Rough figures, taken from calculations and perturbed at random

With approximate HSE06, we obtain for the Ca_Al-V_Al complex in wurtzite AlN (P63mc) (remark: the host may rearrange around Ca_Al–v_Al(-1); Ca_Al–v_Al can rearrange into a lower defect; v_Al can rearrange into a lower defect) a binding energy (positive if they attract) (Ca_Al(-1) + v_Al(0) → Ca_Al–v_Al(-1)) of 0.3 eV.